| formula | symmetry | case | functional | surface energy σ [J m⁻²] |
|---|---|---|---|---|
| Co1 Ni2 Si1 | Fm-3m | (111) surface | ML-r²SCAN | 2.21 |
| Au1 Bi2 Cs3 K2 | R-3m | (01-18) surface | ML-r²SCAN+rVV10 | 0.30 |
| La1 Rh1 Sc2 | P4/mmm | (112) surface | ML-r²SCAN | 1.04 |
| Cd1 Se5 Zn4 | P3m1 | (11-20) surface | ML-r²SCAN | 0.33 |